compound, symmetry, case, functional, remark, result
Sc on amorphous ZrO2, -, -, ML-r2SCAN, a learned potential made the glass; this method failed a lab check, effective work function 3.59 eV
"interface of Sr0.5Pb0.5ZrO3 with SrZr0.5Hf0.5O3, pseudomorphic on Sr0.5Pb0.5HfO3(001)", -, -, an ML model of a dielectric-dependent hybrid with spin–orbit coupling, this method failed a lab check, hole barrier from the first layer into the second 1.27 eV
C6H6AgClO4, Cmcm, -, ML-r2SCAN, -, shear modulus 8.2 GPa
amorphous Te65Y35 oxynitride with 50% N, -, -, ML-r2SCAN+rVV10, a learned potential made the glass, formation energy -1.29 eV/atom
ScP on a c-BN(001) substrate, -, -, ML-r2SCAN, -, interface energy 3.50 J/m²
SrNiIn2, Cmcm, -, ML-r2SCAN, -, plasma frequency 4.19 eV
CoCu, R-3m, (10-11) surface, ML-r2SCAN, -, adsorption energy of H by r2SCAN -0.49 eV
Ga2TeS2, I41md, "tellurium on the gallium site (Te_Ga), at the defect's most favorable μ limit", ML-r2SCAN+rVV10 with HSE06 band edges, further charges may be stable, formation energy with Fermi level in mid gap 2.03 eV
Ta2C(0001)/NaO(10-10) interface, -, -, ML-r2SCAN+rVV10 with HSE06 band edges, this method failed a lab check, electron barrier 1.30 eV
Y2AlS2, P63mc, (10-12) surface plane, ML-r2SCAN, -, surface energy 0.88 J/m²
YAg3P2S8, C2/c, "neutral sulfur vacancy (V_S), S-rich regime", ML-r2SCAN, -, defect formation energy 1.40 eV
Os(0001)/HgF2(100) interface, -, -, ML-r2SCAN+rVV10 with HSE06 band edges, this method failed a lab check, electron barrier 0.17 eV
BaLaNaTe3, Cmcm, -, ML-r2SCAN+rVV10, -, hole mass 0.93 m_e
ordered Cd0.125Zn0.875Se, F-43m, "oxygen-on-selenium substitution (O_Se), at the defect's most favorable μ limit", ML-r2SCAN with HSE06 band edges, further charges may be stable, formation energy with Fermi level in mid gap 0.79 eV
Mg6Mn2Ni9Ir3, Amm2, (100) surface, ML-r2SCAN, -, adsorption energy of H by r2SCAN -0.82 eV
SrFeAlGe2, I-4m2, -, ML-r2SCAN, -, plasma frequency 1.74 eV
SrAg2SiS4, I222, -, ML-r2SCAN and r2SCAN+rVV10, -, static permittivity 11.6
SnPd2 on a Ge(001) substrate, -, -, ML-r2SCAN, -, interface energy 0.57 J/m²
RbCrHfS4, P2/m, -, ML-r2SCAN, -, mean electron mass 0.90 electron masses
monolayer WSSe (Se side down) on Zn(0001), -, -, ML-r2SCAN+rVV10, -, unrelaxed work of separation 0.43 J/m²
CaZn2Sb2, Pnma, (001) surface plane, ML-r2SCAN+rVV10, -, surface energy 0.61 J/m²
melt-quenched amorphous Si18Te7S75, -, -, ML-r2SCAN, a learned potential made the glass, static dielectric constant 5.99
Mg2TaMn4Ir6W, F-43m, -, ML-r2SCAN, -, resistivity at 300 K 54 μΩ cm
HfGe2(001)/SrNiF6(11-20) interface, -, -, ML-r2SCAN+rVV10 with HSE06 band edges, this method failed a lab check, electron barrier 0.46 eV